Estimates for ideal, clean interfaces

ML-predicted r2SCAN+rVV10 predicts that P21/m NbSe3(001) on I4/mcm Ba3SiO5(001) (remark: this method failed a lab check: work of separation) has a work of interfacial separation of 0.6 J/m^2.

ML-predicted r2SCAN+rVV10 gives Fm-3m Ir(110) on Fd-3m LiZn(111) a work of interfacial separation of 3.9 J/m^2.